Estimates for ideal, clean interfaces

Formula & Functional & Remark & Work of separation [J m⁻²] \\
\hline
CoAl(110)/hexagonal NbN(10-11) interface & surrogate r²SCAN+rVV10 & - & 3.69 \\
Fm-3m BaF2(111) on Pnma ThSe2(001) & surrogate r²SCAN+rVV10 & - & 1.07 \\
CoB(110)/RbLuS2(10-14) interface & surrogate r²SCAN+rVV10 & this method failed a lab check: work of separation & 1.33 \\
Li2CeP2(0001)/Ge2Sb2Te5(0001) interface & surrogate r²SCAN+rVV10 & - & 0.41 \\
NbB2(11-20)/NiSb(0001) interface & surrogate r²SCAN+rVV10 & - & 3.8 \\
VTc(100)/PrCd(100) interface & surrogate r²SCAN+rVV10 & - & 3.51 \\
MoN(11-20)/NbPd3(112) interface & surrogate r²SCAN+rVV10 & - & 4.05 \\
AgGaS2(101)/FeGa3(101) interface & surrogate r²SCAN+rVV10 & - & 1.36 \\
TiTc(110)/MoSi2(110) interface & surrogate r²SCAN+rVV10 & - & 4.94 \\
BeSe(100)/CdCN2(01-12) interface & surrogate r²SCAN+rVV10 & - & 1.02 \\
TiSe2(0001)/LaOS(201) interface & surrogate r²SCAN+rVV10 & this method failed a lab check: work of separation & 0.4 \\
Hf2S(0001)/Ge(111) interface & surrogate r²SCAN+rVV10 & this method failed a lab check: work of separation & 3.09 \\
tetragonal YSi2(101)/Pt2Si(100) interface & surrogate r²SCAN+rVV10 & - & 2.91 \\
Ti3Se4(10-10)/CuInSe2(110) interface & surrogate r²SCAN+rVV10 & this method failed a lab check: work of separation & 1 \\
SiO2(0001) (quartz type)–Y(0001) interface & surrogate r²SCAN+rVV10 & this method failed a lab check: a work of adhesion's change between two substrates & 0.37 \\
LiGa(110)/HfMo2(110) interface & surrogate r²SCAN+rVV10 & - & 3.02 \\